# Learned estimates of DFT results for possibly hypothetical materials (not calculations)

| formula | space group | method | predicted VBM–CBM gap [eV] |
|---|---|---|---|
| LaSeI | Pnma | ML-DD-r2SCANH with spin-orbit coupling | 2.95 |
| Si2GaGe | Pmm2 | ML-HSE06 hybrid DFT | 0.00 |